Approximate values from a learned model for possibly hypothetical materials (not calculations).

Within ML-r2SCAN, monoclinic Pt4FePd (C2/m) is found to have a density of states at the Fermi level of 0.78 per eV per atom. Within ML-r2SCAN, tetragonal Ge4WMn5 (P4/mmm) is found to have a density of states at the Fermi level of 0.476 per eV per atom. Within ML-r2SCAN, tetragonal Mg3V3FeRh (P4/mmm) is found to have a density of states at the Fermi level of 0.539 per eV per atom. orthorhombic Y3Mg2Rh2PtZn (Amm2) was studied in ML-r2SCAN, where its density of states at the Fermi level equals 0.581 per eV per atom. Within ML-r2SCAN, HfH2 (I4/mmm) is found to have a density of states at the Fermi level of 0.197 per eV per atom. Within ML-r2SCAN, tetragonal TaNiGaZn (I-4m2) is found to have a density of states at the Fermi level of 0.308 per eV per atom. orthorhombic Ca3MgGa3 (Cmcm) was studied in ML-r2SCAN, where its density of states at the Fermi level equals 0.605 per eV per atom. cubic RhPtNiGa (F-43m) was studied in ML-r2SCAN, where its density of states at the Fermi level equals 0.82 per eV per atom. Within ML-r2SCAN, Sc20Cr2Te5Ru3 (C2/c) is found to have a density of states at the Fermi level of 0.610 per eV per atom. Within ML-r2SCAN+rVV10, monoclinic RuMo6Sb6 (C2/m) is found to have a density of states at the Fermi level of 0.479 per eV per atom. Within ML-r2SCAN, monoclinic Ca3ZrNb2C6 (C2/m) is found to have a density of states at the Fermi level of 0.336 per eV per atom. monoclinic Bi4SbS7 (Cm) was studied in ML-r2SCAN, where its density of states at the Fermi level equals 0.341 per eV per atom. tetragonal Sc12PtIn3 (P4/mmm) was studied in ML-r2SCAN, where its density of states at the Fermi level equals 0.72 per eV per atom. Within ML-r2SCAN, SrTiZn4 (P6/mmm) is found to have a density of states at the Fermi level of 0.456 per eV per atom. Within ML-r2SCAN, tetragonal YMn2Al7Ru (I-4) is found to have a density of states at the Fermi level of 0.367 per eV per atom. Within ML-r2SCAN+rVV10, monoclinic Tl2AgCrS4 (C2/c) is found to have a density of states at the Fermi level of 0.241 per eV per atom. Within ML-r2SCAN, Sr4Pd2In3 (C2/m) is found to have a density of states at the Fermi level of 0.485 per eV per atom. Ba4Ca2Ti4Te9 (P4/mbm) was studied in ML-r2SCAN+rVV10, where its density of states at the Fermi level equals 0.238 per eV per atom. tetragonal Ca10Sr6Cl (I-42m) was studied in ML-r2SCAN, where its density of states at the Fermi level equals 0.97 per eV per atom. Within ML-r2SCAN, tetragonal Ba2Zn4In3Mn (P-4m2) is found to have a density of states at the Fermi level of 0.416 per eV per atom. tetragonal BaScAu2 (P4/mmm) was studied in ML-r2SCAN, where its density of states at the Fermi level equals 0.82 per eV per atom. orthorhombic Sr2Pt3Au5 (Ibam) was studied in ML-r2SCAN, where its density of states at the Fermi level equals 0.331 per eV per atom. Within ML-r2SCAN, hexagonal Nb2PdC (P63/mmc) is found to have a density of states at the Fermi level of 0.696 per eV per atom. Within ML-r2SCAN, Bi2Co9Zn (P4/mmm) is found to have a density of states at the Fermi level of 0.684 per eV per atom. Within ML-r2SCAN, hexagonal Sr3Au2Al7 (P-6m2) is found to have a density of states at the Fermi level of 0.405 per eV per atom. Within ML-r2SCAN, rhombohedral Tb4MnTa15 (R-3m) is found to have a density of states at the Fermi level of 1.13 per eV per atom. Within ML-r2SCAN, monoclinic Ce5Ga5Ir2Pt3 (C2) is found to have a density of states at the Fermi level of 0.98 per eV per atom. K2PrY2Pd3Pb (P63/mmc) was studied in ML-r2SCAN, where its density of states at the Fermi level equals 0.588 per eV per atom. ZrAlNSb (P-3m1) was studied in ML-r2SCAN, where its density of states at the Fermi level equals 0.334 per eV per atom. Within ML-r2SCAN, Mg2RhSn (P63/mmc) is found to have a density of states at the Fermi level of 0.317 per eV per atom. monoclinic LaSm2Al2Ga6Pd4 (C2/m) was studied in ML-r2SCAN, where its density of states at the Fermi level equals 0.392 per eV per atom. Within ML-r2SCAN, Sc2Rh3ZnAl4 (C2) is found to have a density of states at the Fermi level of 0.548 per eV per atom.